Surrogate-model predictions for materials that may not exist.

We ran ML-r²SCAN on a dilute solid solution of silver in zirconium [#194] and found that its heat of solution with respect to the pure elemental solute is 0.29 eV.

We ran ML-r²SCAN on thorium(IV) oxide [#14] and found that its electron band mass is 1.90 m0.

We ran ML-r2SCAN+rVV10 on KH(100) with an Ir(111) overlayer (remark: this method failed a lab check) and found that its W_sep is 1.29 J/m2.

When SrCl2(110)/BaMg2Bi2(0001) is calculated with ML-r2SCAN+rVV10 with HSE06 band edges, the valence band lineup (film measured from the substrate) is -4.96 eV.

We ran ML-r2SCAN+U on a neutral O vacancy in YBS3O12 [#15] (O-rich) and found that its E_f is 2.66 eV.

We ran ML-HSE06+SOC on the Ga0.5625In0.4375As/Sn0.09375Ge0.90625 heterojunction on a (001) In0.125Ga0.875As substrate (remark: this method failed a lab check) and found that its valence band lineup (first layer measured from the second layer) is -0.57 eV.

We ran ML-r²SCAN on KAlP4O12 [#60] and found that its electron band mass is 0.54 m0.

When LaSc3In2 [#191] is calculated with ML-r²SCAN, the enthalpy of formation is -0.41 eV atom⁻¹.